Surrogate-model predictions

[ML-predicted hybrid DFT (HSE06)] zinc blende SiGe in F-43m, cubic, Sc_Si–Sc_Si complex, an ordered alloy: pairing energy for Fermi energy at the conduction band edge (> 0 is attractive) = -0.37 eV
[ML-hybrid DFT (HSE06)] alpha-alumina in R-3c, rhombohedral, Be_Al–C_Al complex: pairing energy for Be_Al^0 + C_Al^+1 -> (Be_Al-C_Al)^+1 (> 0 is attractive) = 1.12 eV